Estimated by a model fitted to DFT

| formula | theory | remark | result |
|---|---|---|---|
| Pm-3m TmIn3(111) on P-6m2 GaSe(0001) | surrogate r²SCAN+rVV10 | this method failed a lab check: work of separation | interface separation energy 0.5 J m⁻² |
| Pt₂Si(101) [I4/mmm]/Ru₂Si(001) [Pnma] | surrogate r²SCAN+rVV10 | - | interface separation energy 3 J m⁻² |
| ScRh₃(111) [Pm3̄m]/Zn₂PN₃(100) [Cmc2₁] | surrogate r²SCAN+rVV10 | this method failed a lab check: work of separation | interface separation energy 2.2 J m⁻² |
| Ag(111) on Mo2N(101) (anti-anatase structure) | surrogate r²SCAN+rVV10 | this method has passed no lab check, and failed one on pairs that react | work of interfacial separation per unit area 2.1 J m⁻² |
| Ni₃B(001) [Pnma]/NiSi(001) [Pnma] | surrogate r²SCAN+rVV10 | - | interface separation energy 5.2 J m⁻² |
| B-terminated Mo₂B(001) (CuAl2 type)/Ag(001) interface | surrogate r²SCAN+rVV10 | this method has passed no lab check, and failed one on pairs that react | work of interfacial separation per unit area 2.5 J m⁻² |
| Be(0001) [P6₃/mmc]/Pr₂O₃(110) [Ia3̄] | surrogate r²SCAN+rVV10 | this method failed a lab check: work of separation | interface separation energy 1.3 J m⁻² |
| CaZrO₃(100) [Pnma]/AgScO₂(0001) [R3̄m] | surrogate r²SCAN+rVV10 | - | interface separation energy 0.9 J m⁻² |
| Pm-3m NbIr3(100) on Fm-3m MgSe(100) | surrogate r²SCAN+rVV10 | this method failed a lab check: work of separation | interface separation energy 2.1 J m⁻² |
| GaAs(111)A [F4̄3m]/LaNbO₄(221̄) [C2/c] | surrogate r²SCAN+rVV10 | - | interface separation energy 0.8 J m⁻² |
| Ti₅Si₃(101̄0) [P6₃/mcm]/CaS(100) [Fm3̄m] | surrogate r²SCAN+rVV10 | this method failed a lab check: work of separation | interface separation energy 1.5 J m⁻² |
| LuS(100) [Fm3̄m]/TiN(100) [Fm3̄m] | surrogate r²SCAN+rVV10 | - | interface separation energy 1 J m⁻² |
| Er(101̄0) [P6₃/mmc]/NbB(111) [Cmcm] | surrogate r²SCAN+rVV10 | - | interface separation energy 3.4 J m⁻² |
| YSi₂(101̄1) [P6/mmm]/Ta₄N₅(100) [I4/m] | surrogate r²SCAN+rVV10 | - | interface separation energy 1.9 J m⁻² |
| NiMnSb(110) [F4̄3m]/PaAs₂(001) [P4/nmm] | surrogate r²SCAN+rVV10 | - | interface separation energy 1.8 J m⁻² |
| Ag₂BaSnSe₄(001) [I222]/BaTiF₆(011̄2) [R3̄m] | surrogate r²SCAN+rVV10 | - | interface separation energy 0.5 J m⁻² |